The numbers that follow are not calculations or measurements: all are machine-learned estimates of what the specified method would give. Some random noise has been added.

The value we adopt for the ML-estimated HSE06 hybrid DFT binding energy (positive if they attract) (between neutral defects) of the (Si_Ge–Pd_Ge) defect complex in diamond-cubic germanium (Fd-3m) is 0.5 eV.
With exchange and correlation described by ML-estimated HSE06 hybrid DFT, the E_bind for neutral pair from neutral constituents (energy cost of separating the pair) for an As–As defect pair (AsO–AsO) in tetragonal strontium titanium trioxide (No. 140) is 1.7 eV.
ML-estimated r2SCAN meta-GGA | interstitial Au at the interface of WGe2 on Si(111) (remark: an idealized interface) | minimum segregation energy (interface minus semiconductor interior, at the most favourable site) | -1.8 eV
System: the fluorine-lithium pair (FSi–LiSi) in zincblende Si$_{0.5}$Ge$_{0.5}$ (an ordered alloy); functional: ML-estimated HSE06 hybrid DFT; E$_b$ for neutral defects (energy released on pairing): 1.2 eV.
At the ML-estimated HSE06 hybrid DFT level, the pairing energy for neutral defects (positive if bound) for S on O's site next to interstitial Zn in rutile TiO2 (P42/mnm) is 0.25 eV.
Q: What is the ML-estimated HSE06 hybrid DFT sequential binding energy (energy with which the preformed neutral cluster holds one further neutral interstitial) for an extra H atom between lattice sites added to a vacancy with one Be on neighbouring lattice sites in Si-I? A: 2.7 eV.
Checked the ML-estimated r²SCAN+rVV10 relaxed separation energy per unit area for the CuAu(101)/4H-structured SiC(11-20) boundary decorated with 9.3 atoms/nm² of C (remark: this method failed its lab check) and got 1.2 J/m^2.
With exchange and correlation described by ML-estimated r²SCAN+rVV10, the relaxed separation energy per unit area for Pd-ended PdCoO2(0001) coated with Au(111), with an amount of O equivalent to 0.57 ML at the boundary (remark: this method has passed no lab check, and failed one on pairs that react) is 0.82 J/m^2.
